crystal & symmetry & theory & worst-axis ρ$_{0λ}$ [×10⁻¹⁶ Ω m²] \\
\hline
Pd$_{12}$PtAu$_3$ & P4/mmm & ML-r²SCAN & 10.1 \\
La2Pt4AlSn3 & P-4m2 & ML-r²SCAN & 37.0 \\
Pd$_2$Cu$_5$Si & Pbam & ML-r²SCAN & 15.3 \\
Ti$_5$CoTe$_{12}$ & C2/m & ML-r2SCAN+rVV10 & 180 \\
WNi$_2$SnC & P4/mmm & ML-r²SCAN & 18.1 \\
La$_6$BaCo$_2$ & C2/m & ML-r²SCAN & 39.3 \\
Ta$_2$Ge$_4$W & P-1 & ML-r²SCAN & 31.3 \\
SrNa$_2$Zn$_3$ & P4/mmm & ML-r²SCAN & 17.7 \\
Sc$_2$Rh$_4$As$_3$ & C2/m & ML-r²SCAN & 39.4 \\
CaLa$_2$GePt$_2$Sn$_3$ & Cm & ML-r²SCAN & 42.3 \\
Ba2RhSiMg & Imm2 & ML-r²SCAN & 49.6 \\
RuGa13 & C2/m & ML-r²SCAN & 24.5 \\